Machine-learning estimates, not calculations

## 4H-silicon carbide, tantalum-phosphorus pair (TaSi–PC)
surrogate HSE06 results
binding energy (positive if they attract) (P_C(+1) + Ta_Si(-1) → P_C–Ta_Si(0)): 1.07 eV

## m-zirconium dioxide, vacancy-nitrogen pair (VZr–NO)
ML-estimated HSE06 results
remark: shallow levels aren't counted
transition level above valence band (+4/+3): 0.42 eV

## polar orthorhombic hafnia, vacancy-assisted diffusion of substitutional phosphorus on oxygen sites, 3+ charge state
estimated r2SCAN results
migration barrier: 1.66 eV

## C (Fd-3m), Cr migration by the interstitial mechanism, diamond-cubic, charge +2
ML-predicted r2SCAN results
migration barrier: 2.38 eV